Surrogate-model predictions

{"compound": "Imm2 SrSi₆N₈(010) with an I4₁22 CdAs₂(100) overlayer", "method": "ML-r2SCAN+rVV10", "work of separation [J/m²]": 1.19}
{"compound": "I4₁md NbAs(001) with a Pm-3m LuPd(110) overlayer", "method": "ML-r2SCAN+rVV10", "work of separation [J/m²]": 3.23}
{"compound": "Pna2₁ BiInO₃(010) with a Fddd Sc₂Te₃(001) overlayer", "method": "ML-r2SCAN+rVV10", "work of separation [J/m²]": 1.35}
{"compound": "F-43m HoNiSb(110) with a P-6m2 ZrTe(10-10) overlayer", "method": "ML-r2SCAN+rVV10", "remark": "this method failed a lab check: work of separation", "work of separation [J/m²]": 1.01}
{"compound": "Pm-3m TbMg(110) on P42/mnm TiO2(110)", "method": "ML-r2SCAN+rVV10", "remark": "this method failed a lab check: work of separation", "work of separation [J/m²]": 2.85}
{"compound": "P6₃/mmc Lu(10-11) with a P6₃/mmc Ti₂GaN(0001) overlayer", "method": "ML-r2SCAN+rVV10", "work of separation [J/m²]": 3.32}
{"compound": "Pm-3m NiAl(110) on Pm-3n Nb3Ge(100)", "method": "ML-r2SCAN+rVV10", "work of separation [J/m²]": 3.31}
{"compound": "I4/m Ba₂CaWO₆(001) with an Im-3m Fe(110) overlayer", "method": "ML-r2SCAN+rVV10", "remark": "this method failed a lab check: work of separation", "work of separation [J/m²]": 1.29}
{"compound": "Pnma Ir₂Si(010) with a P4₂/mnm RuO₂(100) overlayer", "method": "ML-r2SCAN+rVV10", "work of separation [J/m²]": 2.76}
{"compound": "Fm-3m HoN(100) with a P2₁/m TaSe₃(10-2) overlayer", "method": "ML-r2SCAN+rVV10", "remark": "this method failed a lab check: work of separation", "work of separation [J/m²]": 0.68}
{"compound": "R-3m Bi₂Te₂Se(0001) with a F-43m AlSb(111)B overlayer", "method": "ML-r2SCAN+rVV10", "work of separation [J/m²]": 0.33}
{"compound": "Pnma YCuS₂(100) with a Fm-3m Al(100) overlayer", "method": "ML-r2SCAN+rVV10", "remark": "this method failed a lab check: work of separation", "work of separation [J/m²]": 0.71}